Output of a DFT surrogate.

When LiY2NaS4 (P21/c) is calculated with ML-DD-r²SCANH with spin-orbit coupling, the DD-r²SCANH direct–fundamental gap difference Eg,dir − Eg is 0.01 eV.
We ran ML-DD-r²SCANH with spin-orbit coupling on ZnGaON (Pca21) and found that its DD-r²SCANH direct–fundamental gap difference Eg,dir − Eg is 0.00 eV.
We ran ML-DD-r²SCANH with spin-orbit coupling on Sm3In5O12 (Ia-3d) (remark: 4f levels left out) and found that its DD-r²SCANH direct–fundamental gap difference Eg,dir − Eg is 0.00 eV.
When Zn6Te5O (Cmc21) is calculated with ML-DD-r²SCANH with spin-orbit coupling, the DD-r²SCANH direct–fundamental gap difference Eg,dir − Eg is 0.01 eV.